Provenance: each value below was estimated by a machine-learned model emulating the named method, and none was calculated or measured. Some random noise has been added.

Result for a cluster of four Te substituted next to a vacancy in silicon (remark: all defects neutral), ML-predicted HSE06 level, total cluster binding energy: 10.9 eV.
Within ML-predicted HSE06, the pair stabilization energy (energy saved by combining two neutral defects into a neutral complex) for a single Fe atom replacing Ge in the first coordination shell of substitutional Li in germanium comes to 1.12 eV.
Method: ML-predicted HSE06; property: pair binding strength (energy by which the neutral pair lies below its separate neutral constituents); structure: the nearest-neighbour pair of a single Mn interstitial and Al at a site normally held by Si in SiGe, ordered as zinc blende (the real alloy is random); value: 1.4 eV.
Within the ML-predicted HSE06 approximation, the binding energy (separated minus paired, all defects neutral) for substitutional Ni on the Si site directly beside one Cd atom in place of a host Si atom in SiGe, ordered as zinc blende (the real alloy is random) takes the value about 0.5 eV.
ML-predicted HSE06 puts the binding energy (neutral pair relative to its separate neutral parts, positive if bound) for the nearest-neighbour pair of the Mn-on-Ge substitution and the Si monovacancy in SiGe at about 1.7 eV.
With ML-predicted HSE06, the binding energy (energy released when two neutral defects form a neutral pair) for Si with Ta occupying one Si site sitting right next to the Ba_Si substitutional defect is 3.5 eV.
System: the nearest-neighbour configuration of vanadium at a site normally held by Si and Sr substituting for Si in SiGe, ordered as zinc blende (the real alloy is random); functional: ML-predicted HSE06; association energy (energy released on pairing, with all species neutral): about 1.4 eV.
System: an extra Pd atom between lattice sites directly beside a single Fe interstitial in silicon; functional: ML-predicted HSE06; neutral-state binding energy: 1.2 eV.
Method: ML-predicted HSE06; property: binding energy (neutral pair relative to its separate neutral parts, positive if bound); structure: one Co atom in place of a host Ge atom next to the Ge monovacancy in SiGe (F-43m); value: -0.2 eV.
The pair binding strength (energy by which the neutral pair lies below its separate neutral constituents) for Zr occupying one Si site adjacent to the Ag_i defect in SiGe (F-43m), according to ML-predicted HSE06, is 2.3 eV.
